Estimates for ideal, clean interfaces

| crystal | functional | remark | work of separation W_sep [J m-2] |
|---|---|---|---|
| P63/mmc Hf(10-10) on Fddd TiSi2(001) | ML-r²SCAN+rVV10 | - | 3.8 |
| rhombohedral InF3(01-12) with a hexagonal C(0001) overlayer | ML-r²SCAN+rVV10 | this method failed a lab check: work of separation | 0.2 |
| tetragonal NbTe4(100) with a WC-type MoP(10-10) overlayer | ML-r²SCAN+rVV10 | - | 0.6 |
| rhombohedral RbTmS2(0001) with an orthorhombic BaZnF4(010) overlayer | ML-r²SCAN+rVV10 | - | 0.2 |
| rhombohedral FeBO3(0001) with a monoclinic Te2O5(10-1) overlayer | ML-r²SCAN+rVV10 | - | 1.2 |
| orthorhombic CoGe2(110) with an orthorhombic Hf3AlN(021) overlayer | ML-r²SCAN+rVV10 | - | 4 |
| L10 NbIr(101) with a tetragonal TiAl3(112) overlayer | ML-r²SCAN+rVV10 | - | 4.3 |